Approximate values from a learned model for materials that may not exist (not simulated directly).

We ran ML-DFT-HSE06 on monoclinic Mg1 O6 P2 (space group C2/c) and found that its birefringence δ is 0.023.